Crystal, Symmetry, System, Functional, Surface energy σ [J/m²]
orthorhombic lanthanum gadolinium oxide (LaGdO3), "Pnma, #62", (100) slab, ML-DFT (r2SCAN), 1.0